Predictions of a model fitted to DFT for known or invented materials (not first-principles results).

* hexagonal Zn5Ag (space group P-62m), (0001) face: ML-BEEF-vdW, on RPBE's structures adsorption energy of S by BEEF-vdW -0.71 eV
* a-Si23S61As16: ML-r2SCAN+D3 (remark: a learned potential made the glass) formation energy -0.43 eV/atom
* tetragonal AgGaSe2 (silver gallium diselenide) (space group I-42d): ML-r2SCAN+rVV10 mean lattice thermal conductivity with one isotope of each element at 300 K by the Boltzmann equation in r2SCAN 0.70 W/(m K)
* tetragonal BaAu2Te2 (space group I4_1/amd), (103) face, from the bulk band edges: ML-r2SCAN+rVV10 ionization potential 4.93 eV
* a-Zn0.9Tm0.1O1.05–GaN interface: ML-r2SCAN with hybrid band edges (remark: a learned potential made the glass; this method failed a lab check; 4f levels left out) electron barrier -0.56 eV
* Ti65B18Ta17 amorphous alloy: ML-r2SCAN (remark: a learned potential made the glass) density 6.90 g/cm³
* a-Sb50Ge7Se43: ML-r2SCAN+D3 (remark: a learned potential made the glass) formation energy -0.09 eV/atom
* columbite manganese(II) niobate, v_O (q = 0), O-rich: ML-r2SCAN formation energy 5.70 eV
* triclinic Dy2GeTe4 (space group P-1): ML-r2SCAN+rVV10 (remark: 4f levels left out) estimated band gap 0.81 eV
* 1L MoSSe (S side down) contacted by Zr(0001): ML-r2SCAN+rVV10 unrelaxed work of separation 3.19 J/m²
* monoclinic CsKGd2Te4 (space group P2_1/c): ML-r2SCAN+rVV10 mean lattice thermal conductivity with one isotope of each element at 300 K by the Boltzmann equation in r2SCAN 1.33 W/(m K)
* β-AlInxGa1−xO3 (x = 0.25)/β-(AlxIn1−x)2O3 (x = 0.75) heterostructure, pseudomorphic on β-Al1.25In0.25Ga0.5O3(001): an ML model of a dielectric-dependent hybrid with spin–orbit coupling (remark: this method failed a lab check) hole barrier from the first layer into the second 0.09 eV